Estimated by a model fitted to DFT

estimated HSE06 run on wurtzite ZnO (P63mc), 1NN complex of C on the Zn sublattice with a vacant O site (remark: shallow levels aren't counted) finished: (+4/+2) level measured from the valence band maximum = 1.17 eV
surrogate HSE06 run on c-Si, F on Si's site next to interstitial H finished: Fermi-level-dependent binding energy at mid-gap = 2.26 eV
ML-r2SCAN run on Ga2O3, diffusing Si interstitials carrying total charge +2, β-phase finished: activation energy for migration = 1.01 eV
ML-predicted HSE06 run on c-BN, interstitial Cu beside a Zr atom occupying a B site finished: pair binding energy (Zr_B(0) + Cu_i(-1) → Zr_B–Cu_i(-1)) = 1.95 eV
ML-estimated HSE06 run on polar orthorhombic HfO2, nearest-neighbor pair of a H_i interstitial and a zirconium atom occupying a hafnium site finished: binding energy (positive if they attract) (Fermi level at the conduction band's bottom) = -0.31 eV
estimated HSE06 run on ZnSe, Te interstitial in the +2 charge state, zinc-blende finished: migration barrier = 0.95 eV
ML-predicted HSE06 run on HfZrO4 (Pc), one Sc atom in place of a host Hf atom in the first coordination shell of one Zr atom in place of a host O atom, an ordered alloy finished: binding energy (positive if they attract) (Sc_Hf(-1) + Zr_O(-1) → Sc_Hf–Zr_O(-2)) = 0.23 eV
surrogate HSE06 run on theta-Al2O3, nearest-neighbor pair of Si replacing an O atom and substitutional Mg on the Al sublattice finished: binding energy of the complex formed via Mg_Al(-1) + Si_O(-1) → Mg_Al–Si_O(-2) = -0.65 eV
surrogate HSE06 run on rhombohedral LaAlO3 (R-3c), Cu on La's site next to Nb on La's site (remark: shallow levels aren't counted) finished: transition level above valence band (-1/-2) = 4.22 eV
surrogate HSE06 run on 2H-MoS2 (P63/mmc), Ge atom occupying a Mo site next to Hf replacing a Mo atom finished: pair binding energy (Ge_Mo(0) + Hf_Mo(-1) → Ge_Mo–Hf_Mo(-1)) = 0.3 eV
ML-predicted HSE06 run on monoclinic ZrO2 (P21/c), Na at a site normally held by Zr as a nearest neighbour of the Cl_i defect finished: complex binding energy, Na_Zr(-3) + Cl_i(-1) → Na_Zr–Cl_i(-4) = 0.24 eV
surrogate HSE06 run on c-In2O3, Be_In-Ti_In complex (remark: shallow levels aren't counted) finished: energy of the +2/+1 transition below the conduction band bottom = 1.96 eV